A fitted model's guesses for possibly hypothetical materials:

monolayer SnS on TiSe2 by ML-r2SCAN+rVV10 with HSE06 band edges (remark: this method failed a lab check) => electron barrier 1.88 eV